Estimated by a model fitted to DFT

When orthorhombic BaPd(111)/delafossite PtCoO2(01-12) is calculated with surrogate r2SCAN+rVV10, the ideal work of separation (W_sep) is 1.7 J/m². We ran surrogate r2SCAN+rVV10 on hexagonal NbN(10-11)/monoclinic Ba2Bi2O5(100) (remark: this method failed a lab check: work of separation) and found that its ideal work of separation (W_sep) is 2.1 J/m².